Surrogate-model predictions

{"formula": "Sr4P2O (101) (I4/mmm) grown on InSb (111)A (F-43m)", "xc": "ML-estimated r²SCAN+rVV10", "work of separation [J/m²]": 1.18}
{"formula": "PdCoO2 (0001) (R-3m) grown on InGaAs2 (001) (P-4m2) [zincblende (100)]", "xc": "ML-estimated r²SCAN+rVV10", "remark": "this method failed a lab check: work of separation", "work of separation [J/m²]": 2.98}
{"formula": "YB12 (110) (Fm-3m) grown on CsAuCl3 (112) (I4/mmm)", "xc": "ML-estimated r²SCAN+rVV10", "remark": "this method failed a lab check: work of separation", "work of separation [J/m²]": 1.27}
{"formula": "RuAl (111) (Pm-3m) grown on La (0001) (P63/mmc)", "xc": "ML-estimated r²SCAN+rVV10", "work of separation [J/m²]": 4.21}
{"formula": "YSi2 (103) (I41/amd) grown on IrGe4 (10-10) (P3121)", "xc": "ML-estimated r²SCAN+rVV10", "work of separation [J/m²]": 1.78}
{"formula": "CuAu3 (100) (Pm-3m) grown on MgAu (100) (Pm-3m)", "xc": "ML-estimated r²SCAN+rVV10", "work of separation [J/m²]": 2.72}
{"formula": "Y(0001) on HfO2(101) (tetragonal zirconia structure)", "xc": "ML-estimated r²SCAN+rVV10", "remark": "this method failed a lab check: a work of adhesion's change between two substrates", "work of separation [J/m²]": 2.13}
{"formula": "C2/m Ni3Sn4(001) on P63/mmc Mg(10-11)", "xc": "ML-estimated r²SCAN+rVV10", "work of separation [J/m²]": 1.75}
{"formula": "Ba3W2O9 (01-12) (R-3c) grown on BaZnF4 (010) (Cmc21)", "xc": "ML-estimated r²SCAN+rVV10", "work of separation [J/m²]": 0.66}
{"formula": "C2/m Ta2Te3(20-1) on Fm-3m SrF2(111)", "xc": "ML-estimated r²SCAN+rVV10", "remark": "this method failed a lab check: work of separation", "work of separation [J/m²]": 0.22}
{"formula": "NdSb (100) (Fm-3m) grown on AlGaAs2 (001) (P-4m2) [zincblende (100)]", "xc": "ML-estimated r²SCAN+rVV10", "remark": "this method failed a lab check: work of separation", "work of separation [J/m²]": 0.89}
{"formula": "tetragonal zirconia-type ZrO2 (101) covered by Rh (001)", "xc": "ML-estimated r²SCAN+rVV10", "remark": "this method failed a lab check: a work of adhesion's change between two substrates", "work of separation [J/m²]": 1.63}
{"formula": "P42/mnm ZnF2(101) on R-3c Ba3W2O9(11-20)", "xc": "ML-estimated r²SCAN+rVV10", "work of separation [J/m²]": 0.87}
{"formula": "P63/mmc Co(0001) on I4/mcm Co2B(211)", "xc": "ML-estimated r²SCAN+rVV10", "work of separation [J/m²]": 4.65}
{"formula": "WB (112) (I41/amd) grown on TaN (10-10) (P-6m2)", "xc": "ML-estimated r²SCAN+rVV10", "work of separation [J/m²]": 2.19}
{"formula": "HoHg (110) (Pm-3m) grown on YVO4 (110) (I41/amd)", "xc": "ML-estimated r²SCAN+rVV10", "remark": "this method failed a lab check: work of separation", "work of separation [J/m²]": 1.63}
{"formula": "CsCl (110) (Pm-3m) grown on Nd2O2Se (0001) (P-3m1)", "xc": "ML-estimated r²SCAN+rVV10", "work of separation [J/m²]": 0.41}
{"formula": "NbSe3 (001) (P21/m) grown on HfB2 (10-11) (P6/mmm)", "xc": "ML-estimated r²SCAN+rVV10", "work of separation [J/m²]": 1.72}
{"formula": "Cu (111) (Fm-3m) grown on Ni2Si (101) (Pnma)", "xc": "ML-estimated r²SCAN+rVV10", "work of separation [J/m²]": 3.5}
{"formula": "NbTe4 (100) (P4/mcc) grown on Os (0001) (P63/mmc)", "xc": "ML-estimated r²SCAN+rVV10", "work of separation [J/m²]": 1.67}
{"formula": "Ti (0001) (P63/mmc) grown on Nb (100) (Im-3m)", "xc": "ML-estimated r²SCAN+rVV10", "work of separation [J/m²]": 4.23}
{"formula": "F-43m ScNiSb(110) on I-42d CuInTe2(110)", "xc": "ML-estimated r²SCAN+rVV10", "work of separation [J/m²]": 1.76}
{"formula": "TaN (11-20) (P-62m) grown on Y2BiO2 (103) (I4/mmm)", "xc": "ML-estimated r²SCAN+rVV10", "work of separation [J/m²]": 1.62}
{"formula": "CdGeAs2 (100) (I-42d) grown on CaS (100) (Fm-3m)", "xc": "ML-estimated r²SCAN+rVV10", "work of separation [J/m²]": 0.63}
{"formula": "P4/mmm FePt(100) on I4/mcm Fe2B(001)", "xc": "ML-estimated r²SCAN+rVV10", "work of separation [J/m²]": 4.81}
{"formula": "ErMg (110) (Pm-3m) grown on SrH2 (100) (Pnma)", "xc": "ML-estimated r²SCAN+rVV10", "remark": "this method failed a lab check: work of separation", "work of separation [J/m²]": 1.24}
{"formula": "TiRu (110) (Pm-3m) grown on CoSn2 (100) (I4/mcm)", "xc": "ML-estimated r²SCAN+rVV10", "work of separation [J/m²]": 2.61}
{"formula": "Pb (111) (Fm-3m) grown on Pd7Se4 (110) (P21212)", "xc": "ML-estimated r²SCAN+rVV10", "work of separation [J/m²]": 1.86}
{"formula": "Im-3m Li(110) on C2/m Nb2Se(001)", "xc": "ML-estimated r²SCAN+rVV10", "work of separation [J/m²]": 1.25}
{"formula": "Mo3Al2C (100) (P4132) grown on VTc (100) (Pm-3m)", "xc": "ML-estimated r²SCAN+rVV10", "work of separation [J/m²]": 6.13}
{"formula": "AuZn (110) (Pm-3m) grown on WSi2 (110) (I4/mmm)", "xc": "ML-estimated r²SCAN+rVV10", "work of separation [J/m²]": 2.66}
{"formula": "VH2 (111) (Fm-3m) grown on LaMg3 (111) (Fm-3m)", "xc": "ML-estimated r²SCAN+rVV10", "work of separation [J/m²]": 1.93}